# Approximate values from a learned model (not simulated directly)

Rb2MoS4 (dirubidium tetrathiomolybdate) (#62), (001) facet, from the bulk band edges; ML-r²SCAN+rVV10; valence band maximum below the vacuum level 5.17 eV
Si0.21875Ge0.65625Sn0.125/Ge0.9375Si0.0625 heterojunction on Ge(001); ML-HSE06 + spin-orbit coupling (remark: this method failed a lab check); VBO (Si0.21875Ge0.65625Sn0.125 relative to Si0.0625Ge0.9375) 0.10 eV
glassy (Y2O3)0.379(SiO2)0.621; an ML model of a learned potential; density (d) 4.03 g/cm3
glassy Ta0.56Si0.44O1.188N0.728; ML-r²SCAN+rVV10 (remark: a learned potential made the glass); formation energy -2.20 eV atom⁻¹
(100)-oriented F1 H2 O2 Sm1 surface (#11), from the bulk band edges; ML-DFT-HSE06 (remark: 4f levels left out); valence band maximum below the vacuum level 7.16 eV
TeO3 (tellurium(VI) oxide) (#157), (0001) facet; ML-DFT-r2SCAN; valence band maximum below the vacuum level 8.94 eV
AlN(0001) covered by ZrNi; ML-DFT-r2SCAN; interfacial energy 1.82 J m⁻²
Sb(OH)3 (P212121); ML-DFT-r2SCAN; predicted VBM–CBM gap 4.15 eV
cubic CaF2(110)/half-Heusler HoAuSn(110) stack, coincidence cell 2; ML-r²SCAN+rVV10 with HSE06 band edges (remark: 4f levels left out); VBO (CaF2 relative to HoAuSn) -6.97 eV
O25 Ta9 Ti1 (#82); ML-r²SCAN+U; bulk modulus B 177 GPa
Bi1 Ni1 Y3 (#12); ML-r²SCAN+rVV10; predicted VBM–CBM gap 0.00 eV
cubic ScPd3(100)/cubic AlSb(100) interface; ML-r²SCAN+rVV10 with HSE06 band edges (remark: this method failed a lab check); φBn 1.16 eV
single-layer Sb2Te3 contacted by CuZn(110); ML-r²SCAN+rVV10 with HSE06 band edges (remark: this method failed a lab check); φBn -0.29 eV
M-fergusonite terbium orthoniobate; ML-DFT-r2SCAN; clamped-ion dielectric permittivity ε(∞) 4.52
Al4 Po5 Sc4 Te5 Y2 (#87); ML-DFT-HSE06; predicted VBM–CBM gap 0.00 eV
(100)-oriented Ho1 O15 Sr9 Y3 surface (#99); ML-r²SCAN+rVV10 (remark: 4f levels left out); valence band maximum below the vacuum level 4.00 eV